ML estimates for possibly hypothetical materials (not first-principles results):

According to ML-r²SCAN, the (102) surface of Mn4Pd5Ga in P4/mmm has a mean tensile surface stress (τ11 + τ22)/2 of 1.67 N/m.